Properties predicted by machine learning for possibly hypothetical materials (not first-principles results).

Formula & Space group & Case & Functional & Remark & Result \\
\hline
junction between PbSnO$_3$ and AgTaO$_3$ on SrTiO$_3$(001) & - & - & an ML model of a dielectric-dependent hybrid + SOC & this method failed a lab check & valence band offset of PbSnO$_3$ with respect to AgTaO$_3$ 0.0 eV \\
a-Ge$_{0.11}$Si$_{0.48}$Se$_{0.41}$ & - & - & ML-r2SCAN & a learned potential made the glass & total dielectric constant (electronic + ionic) 10 \\
tetragonal Hf$_3$Co$_2$Pd & #123 & (112) facet & ML-RPBE & - & RPBE-calculated nitrogen adsorption energy ΔE_N* -2.1 eV \\
amorphous boron phosphorus yttrium oxynitride (P/(B+P+Y) = 0.34, Y/(B+P+Y) = 0.32, N/(N+O) = 0.05) & - & - & ML-r2SCAN with HSE06's shift & a learned potential made the glass; this method failed a lab check & estimated optical band gap E$_g$ from the Tauc plot 6.4 eV \\
tetragonal PtIr$_3$ & #139 & - & ML-r2SCAN, quasi-harmonic to first order & - & direction-averaged linear expansion coefficient α$_L$(300 K) computed with the r2SCAN functional 7 ppm/°C \\
cubic Sr$_3$Cu$_4$Au$_2$O$_{12}$ & #198 & - & ML-r2SCAN & - & effective mass of electrons 7 mₑ \\
tetragonal CoSn$_2$O$_4$ & #141 & - & ML-r2SCAN+U and HSE06 & - & static dielectric constant ε$_0$ 13 \\
tetragonal CdIn$_2$SnAs$_4$ & #121 & $\mathrm{Va_{Cd}}^{0}$, cadmium-rich environment & ML-r2SCAN+rVV10 & - & defect formation enthalpy ΔH$_f$ 2.5 eV \\
SnSe$_2$ monolayer supported on Sn (100) & - & - & ML-r2SCAN+rVV10 with HSE06 band edges & this method failed a lab check & Φ$_{Bn}$ 0.1 eV \\
monoclinic Sc$_3$Tl$_2$CuTe$_3$S$_6$ & #4 & - & ML-r2SCAN & - & electronic contribution to the dielectric constant from r2SCAN 11 \\
hexagonal Zr$_2$TiO$_6$ & #189 & $\mathrm{Va_{O}}$, growth conditions most conducive to defect formation & ML-r2SCAN with HSE06 band edges & further charges may be stable & formation energy with the Fermi level at midgap -2.0 eV \\
monoclinic TiMnCo$_2$Rh$_2$Al$_2$ & #8 & - & ML-r2SCAN & - & B$_0$ 185 GPa \\
cubic Sm$_2$V$_2$O$_7$ & #227 & - & ML-HSE06 & 4f levels left out & estimated bandgap 2.1 eV \\
Hf2Au on AlGaN2(000-1) & - & - & ML-r2SCAN & - & interface energy -0.4 J m⁻² \\
Fm-3m YN(100) on Cmc21 BaMgF4(010) & - & - & ML-r2SCAN+rVV10 & this method failed a lab check & interface separation energy 0.6 J m⁻² \\
hexagonal LaNa$_3$(CN)$_6$·3H$_2$O & #193 & - & ML-r2SCAN+rVV10 & - & estimated bandgap 4.7 eV \\